Every entry in this file is a machine-learned estimate of what the listed functional would return, not a calculated or measured result. Some random noise has been added.

The surrogate HSE06 number for the E_b (neutral defects, positive = bound) of the Co–F complex (Co(i)–F(O)) in rutile titanium dioxide is about -0.4 eV.
We consider C on Cu's site next to interstitial Li in Cu2O (Pn-3m), for which the surrogate HSE06 Eb (neutral defects, positive = bound) is about 1.59 eV.
The surrogate HSE06 value of the binding energy E_b (positive = bound) for neutral defects for a cadmium dopant on a hafnium site complexed with a hafnium vacancy in orthorhombic HfO2 (Pca21, orthorhombic) is 0.18 eV.
If you need the pair binding energy for neutral pair from neutral constituents (> 0 is attractive) for the copper–molybdenum complex (Cuᵢ–Moᵢ) in wurtzite BeO (No. 186), surrogate HSE06 gives about 0.2 eV.
Turning to a vacancy–P defect pair (VCa–PCa) in fluorite CaF2, the surrogate HSE06 association energy (neutral pair from neutral constituents, energy released on pairing) amounts to 6.2 eV.
For the E$_{bind}$ (neutral defects, positive = bound) of Sb on As's site next to interstitial Nb in zinc-blende GaAs (F-43m), surrogate HSE06 yields 0.1 eV.
If surrogate HSE06 is used for a V_O-As_O pair in monoclinic IGZO (InGaZnO4) (No. 10, atomically ordered alloy), the resulting E_b (neutral pair from neutral constituents, > 0 is attractive) is about 1.8 eV.
We consider a Co–Na defect pair (Co_i–Na_i) in rhombohedral AlLaO3, for which the surrogate HSE06 pair binding energy (positive if bound) for neutral pair from neutral constituents is 1.2 eV.
According to surrogate HSE06, the association energy for neutral pair from neutral constituents (positive means attraction) for the complex formed by a sulfur interstitial defect and a palladium interstitial defect in zinc-blende CdTe equals about 1.1 eV.
Based on surrogate HSE06, the binding energy (positive if they attract) (between neutral defects) for a pair made of a substitutional hydrogen impurity at the nitrogen site and a substitutional bismuth impurity at the nitrogen site in h-BN (P6₃/mmc) is estimated at about 3.42 eV.
For a silicon–phosphorus defect pair (Si_{O}–P_{O}) in baddeleyite (zirconium(IV) oxide), the surrogate HSE06 binding energy Eb (energy released on pairing) for neutral pair from neutral constituents is about 0.8 eV.
Checked the surrogate HSE06 binding energy E_b for neutral pair from neutral constituents (positive means attraction) for a nearest-neighbor Cuᵢ–Ruᵢ pair in tetragonal strontium titanium trioxide (I4/mcm) and got 0.83 eV.
The surrogate HSE06 number for the pairing energy (energy cost of separating the pair) for neutral defects of the (Sc_B–Va_B) defect complex in cubic BAs (F-43m, No. 216) is about 3.0 eV.
In surrogate HSE06, the binding energy Eb for neutral defects (isolated defects minus complex) associated with the (Sr_{Al}–Ti_{i}) defect complex in aluminium nitride (AlN) is 5.1 eV.
If surrogate HSE06 is used for a complex of a fluorine interstitial and a titanium interstitial (F$_{\mathrm{i}}$–Ti$_{\mathrm{i}}$) in hexagonal La$_{2}$O$_{3}$, the resulting binding energy (positive if they attract) (between neutral defects) is 4.0 eV.
